Throughout this document, values are a machine-learned model's estimates of what the named functional would produce, not calculations or measurements. Some random noise has been added.

Using ML-HSE06, we find that the defect-pair binding energy (all species neutral, positive for attraction) for the nearest-neighbour configuration of W on the Hf sublattice and the O vacancy in monoclinic HfO2 is 2.0 eV.
The table lists the ML-HSE06 neutral complex binding energy for Ca substituting for Ge next to In occupying one Ge site in GeO2 (P3121) as 1.4 eV.
For a complex of the Cl_Sb substitutional defect and one N atom in an interstitial position at nearest-neighbour separation in zinc-blende GaSb, the neutral complex binding energy at the ML-HSE06 level of theory is about 1.4 eV.
The predicted defect binding energy (pair and separate parts all uncharged, positive means bound) for Ni on the In sublattice in the first coordination shell of Sb occupying one O site in In2O3 (Ia-3), using ML-HSE06, is 2.1 eV.
ML-HSE06 pair dissociation energy (energy needed to split the neutral pair into isolated neutral defects) for SiC (F-43m) containing a single Cl interstitial and the Sc_i defect as nearest neighbours: 2.8 eV.
